Neural-network predictions for real and hypothetical materials (not first-principles results)

RbCl(100)/BaO(100) heterointerface | ML-r²SCAN+rVV10 with HSE06 band edges | valence offset (film less substrate) -2.8 eV
CdInSbSe [R3m], Sb_Se center, under the most favorable growth conditions for the defect | ML-r²SCAN+rVV10 with HSE06 band edges (remark: further charges may be stable) | formation energy with Fermi level in mid gap 0.3 eV